Surrogate-model predictions

thorium mononitride (111) grown on Ca3GeO (121) / surrogate r²SCAN+rVV10 (remark: this method failed a lab check: work of separation) / interface separation energy 1.15 J m⁻²
MgAu (111) grown on LaPb3 (111) / surrogate r²SCAN+rVV10 / interface separation energy 1.52 J m⁻²
ScPd3 (110) grown on iridium oxide (100) / surrogate r²SCAN+rVV10 / interface separation energy 3.39 J m⁻²
Pm-3m ScRh3(100) on P-6m2 TaN(11-20) / surrogate r²SCAN+rVV10 / interface separation energy 4.34 J m⁻²
nickel oxide (100) grown on germanium selenide (100) / surrogate r²SCAN+rVV10 / interface separation energy 0.73 J m⁻²
P63/mmc Cd(10-11) on I4/mmm NbPd3(001) / surrogate r²SCAN+rVV10 / interface separation energy 2.87 J m⁻²
Cmcm CaTi2O4(010) on Pnma SrCaSn(100) / surrogate r²SCAN+rVV10 (remark: this method failed a lab check: work of separation) / interface separation energy 1.22 J m⁻²
Sn-terminated 211 MAX-structured titanium tin carbide (0001) with a scandium (0001) overlayer / surrogate r²SCAN+rVV10 (remark: this method has passed no lab check, and failed one on pairs that react) / work of interfacial separation per unit area 3.31 J m⁻²
P42/mnm IrO2(110) on Pnnm CaCl2(100) / surrogate r²SCAN+rVV10 (remark: this method failed a lab check: work of separation) / interface separation energy 1.52 J m⁻²
iron platinum (001) grown on ZrRh3 (111) / surrogate r²SCAN+rVV10 / interface separation energy 4.48 J m⁻²
Fddd RuGa2(111) on F-43m YNiBi(110) / surrogate r²SCAN+rVV10 / interface separation energy 1.89 J m⁻²
platinum silicide (011) grown on barium stannate (110) / surrogate r²SCAN+rVV10 (remark: this method failed a lab check: work of separation) / interface separation energy 2.11 J m⁻²
dimolybdenum carbide (101) grown on molybdenum (110) / surrogate r²SCAN+rVV10 / interface separation energy 4.77 J m⁻²
AuSn (0001) grown on nickel disilicide (111) / surrogate r²SCAN+rVV10 / interface separation energy 2.2 J m⁻²
LaRh2 (100) grown on bcc tungsten (110) / surrogate r²SCAN+rVV10 / interface separation energy 4.3 J m⁻²
spinel-structured zinc gallate (001) with a Cu3Au (111) overlayer / surrogate r²SCAN+rVV10 (remark: this method failed a lab check: a work of adhesion's change between two substrates) / work of interfacial separation per unit area 1.16 J m⁻²